Machine-learning estimates, not calculations

compound & functional & remark & work of separation [J m-2] \\
\hline
P63/mmc Mo2GaC(0001) on Cmcm YGe3(001) & ML-r2SCAN+rVV10 & - & 3.73 \\
I41/amd MoB(001) on R-3m KNdS2(10-11) & ML-r2SCAN+rVV10 & this method failed a lab check: work of separation & 0.88 \\
P63/mmc Re(0001) on P63/mmc Ru(10-11) & ML-r2SCAN+rVV10 & - & 6.17 \\
BaSnO$_3$(100) [Pm$\bar{3}$m] with a Zn$_3$P$_2$(001) [P4$_2$/nmc] overlayer & ML-r2SCAN+rVV10 & - & 1.09 \\
ZnSe(110) [F$\bar{4}$3m] with a La$_2$TiO$_5$(100) [Pnma] overlayer & ML-r2SCAN+rVV10 & - & 1.37 \\
Li$_2$CN$_2$(101) [I4/mmm] with a Ta$_5$Ge$_3$(110) [I4/mcm] overlayer & ML-r2SCAN+rVV10 & this method failed a lab check: work of separation & 1.59 \\
LiTl(100) [Pm$\bar{3}$m] with a TiN(100) [Fm$\bar{3}$m] overlayer & ML-r2SCAN+rVV10 & - & 1.26 \\
NbRu(101) [P4/mmm] with a TiTc(111) [Pm$\bar{3}$m] overlayer & ML-r2SCAN+rVV10 & - & 4.68 \\
Xe(110) [Fm$\bar{3}$m] with a C(111) [Fd$\bar{3}$m] overlayer & ML-r2SCAN+rVV10 & - & 0.26 \\
Sc$_5$Si$_3$(0001) [P6$_3$/mcm] with a Mo$_3$Si(111) [Pm$\bar{3}$n] overlayer & ML-r2SCAN+rVV10 & - & 3.53 \\
BaMg$_2$P$_2$(0001) [P$\bar{3}$m1] with a Sc$_5$Ge$_3$(0001) [P6$_3$/mcm] overlayer & ML-r2SCAN+rVV10 & this method failed a lab check: work of separation & 1.93 \\
P-4m2 InGaP2(112) [zincblende (110)] on R3c BiFeO3(11-20) & ML-r2SCAN+rVV10 & - & 1.64 \\
SrAl$_4$O$_7$(110) [C2/c] with an In(101) [I4/mmm] overlayer & ML-r2SCAN+rVV10 & this method failed a lab check: work of separation & 1.01 \\
InSb(100) [F$\bar{4}$3m] with a RuO$_2$(100) [P4$_2$/mnm] overlayer & ML-r2SCAN+rVV10 & this method failed a lab check: work of separation & 1.31 \\
Rh$_2$P(100) [Fm$\bar{3}$m] with a VIr$_3$(110) [Pm$\bar{3}$m] overlayer & ML-r2SCAN+rVV10 & - & 5.22 \\
XeF$_2$(101) [I4/mmm] with a Pt$_3$Te$_4$(0001) [R$\bar{3}$m] overlayer & ML-r2SCAN+rVV10 & this method failed a lab check: work of separation & 0.21 \\
Fm-3m Th(110) on Pm-3m Ti3AlC(110) & ML-r2SCAN+rVV10 & - & 3.12 \\
Pnnm Pd2B(010) on P63/mmc Ho(10-11) & ML-r2SCAN+rVV10 & - & 3.85 \\
TeO$_2$(110) [P4$_1$2$_1$2] with a BaO$_2$H$_2$(001) [P2$_1$/c] overlayer & ML-r2SCAN+rVV10 & - & 1.03 \\
ZrGe$_2$(010) [Cmcm] with a MnIr(101) [P4/mmm] overlayer & ML-r2SCAN+rVV10 & - & 3.59 \\
Sc$_2$Se$_3$(001) [Fddd] with a PtSe$_2$(0001) [P$\bar{3}$m1] overlayer & ML-r2SCAN+rVV10 & this method failed a lab check: work of separation & 0.36 \\
VB(010) [Cmcm] with a Hf$_3$AlN(021) [Cmcm] overlayer & ML-r2SCAN+rVV10 & - & 4.87 \\
Ni$_2$Ge(001) [Pnma] with a HfSiS(001) [P4/nmm] overlayer & ML-r2SCAN+rVV10 & - & 1.71 \\
film of Co(0001) on TiSi$_2$(010) (C49 structure) & ML-r2SCAN+rVV10 & this method has passed no lab check, and failed one on pairs that react & 4.05 \\